HgZnO3 [P21/m] / ML-r2SCAN+U / hole mass: 2.05 m_e
Ge8 H12 Mg1 N2 O4 S2 [No. 4] / ML-r2SCAN+rVV10 / hole mass: 2.81 m_e
MgGa2H2F6 [P-3m1] / ML-r2SCAN+rVV10 / hole mass: 6.9 m_e
Al2 Cl1 I1 Te2 [No. 8] / ML-r2SCAN+rVV10 / hole mass: 0.82 m_e
lithium aluminum nitride [No. 72] / ML-r2SCAN / hole mass: 1.44 m_e
RhSbSe4 [C2/m] / ML-r2SCAN+rVV10 / hole mass: 0.62 m_e
Be1 Ge2 P4 Si1 [No. 1] / ML-r2SCAN+rVV10 / hole mass: 0.37 m_e
Ba1 Cd1 Ga4 O8 [No. 162] / ML-r2SCAN / hole mass: 3.9 m_e
I2 K4 O1 [No. 139] / ML-r2SCAN+rVV10 / hole mass: 2.15 m_e
Ga1 Hf6 S12 Te2 Tl1 [No. 157] / ML-r2SCAN+rVV10 / hole mass: 0.91 m_e
Cl4 Nb1 O1 Tl1 [No. 5] / ML-r2SCAN+rVV10 / hole mass: 1.21 m_e
nickelous nitrate [No. 15] / ML-r2SCAN+U / hole mass: 5.4 m_e
CuNiO2 [I41/amd] / ML-r2SCAN+U+rVV10 / hole mass: 1.51 m_e
Cd1 Ge2 Mg1 N4 [No. 82] / ML-r2SCAN / hole mass: 1.40 m_e
F3 Na1 Sr1 [No. 62] / ML-r2SCAN+U / hole mass: 11.8 m_e
BaCe2MnS5 [I4/mcm] / ML-r2SCAN / hole mass: 31.7 m_e
Sr3Zr2SeS2O7 [C2/m] / ML-r2SCAN / hole mass: 1.40 m_e
Ho1 O8 Sb3 Sn2 Sr2 [No. 14] / ML-r2SCAN / hole mass: 0.52 m_e
MgZn5H6OsI2F6 [C2/m] / ML-r2SCAN / hole mass: 3.9 m_e
ScBiOSe2 [P4/nmm] / ML-r2SCAN+rVV10 / hole mass: 0.201 m_e
Fr2Cs2NaSc2AgBr12 [Fm-3m] / ML-r2SCAN+rVV10 / hole mass: 1.72 m_e
Mg8SiO6 [P63cm] / ML-r2SCAN / hole mass: 1.85 m_e
La2RhMoO8 [P-1] / ML-r2SCAN / hole mass: 6.0 m_e
C14H16BeNS4 [No. 4] / ML-r2SCAN+rVV10 / hole mass: 8.9 m_e